Estimates for ideal, clean interfaces

1. potassium tantalate (100) [Pm-3m]/sodium chloride (110) [Fm-3m] junction: ML-estimated r2SCAN+rVV10 W_sep 0.67 J m⁻²
2. hafnium nitride (100) [Fm-3m]/potassium bromide (100) [Fm-3m] junction: ML-estimated r2SCAN+rVV10 (remark: this method failed a lab check: work of separation) W_sep 0.48 J m⁻²
3. Pm-3m PrHg(111) on I4/mmm MoSi2(110): ML-estimated r2SCAN+rVV10 W_sep 2.39 J m⁻²
4. YNiSb(110) [F-43m]/sodium telluride (111) [Fm-3m] junction: ML-estimated r2SCAN+rVV10 W_sep 0.74 J m⁻²
5. Sc5Ge3(10-10) [P63/mcm]/bismuth scandate (010) [Cc] junction: ML-estimated r2SCAN+rVV10 (remark: this method failed a lab check: work of separation) W_sep 3.88 J m⁻²
6. gold(111) [Fm-3m]/VTc(111) [Pm-3m] junction: ML-estimated r2SCAN+rVV10 W_sep 3.26 J m⁻²
7. Ag3Sn(001) [Pmmn]/zirconium silicon sulfide (001) [P4/nmm] junction: ML-estimated r2SCAN+rVV10 W_sep 0.64 J m⁻²
8. olivine-structured beryllium aluminate (101) with a tantalum(110) overlayer: ML-estimated r2SCAN+rVV10 (remark: this method failed a lab check: a work of adhesion's change between two substrates) W_sep 2.17 J m⁻²